Surrogate-model predictions

With surrogate r2SCAN+rVV10, we obtain for a film of Ce(001) on In2O3(11−20) (corundum type) (remark: this method failed a lab check: a work of adhesion's change between two substrates) a work of interfacial separation per unit area of 3.78 J/m².

With surrogate r2SCAN+rVV10, we obtain for rhombohedral Tl2O(0001) covered by SnSe(100) [Pnma] an interface separation energy of 0.43 J/m².

Calculations on Fm-3m Co2MnSn(100) on I-42d MgSiAs2(101) with surrogate r2SCAN+rVV10 (remark: this method failed a lab check: work of separation) yield an interface separation energy of 2.5 J/m².

With surrogate r2SCAN+rVV10, we obtain for rhombohedral RbTmO2(10-14) covered by TaN(11-20) [P-6m2] (remark: this method failed a lab check: work of separation) an interface separation energy of 1.77 J/m².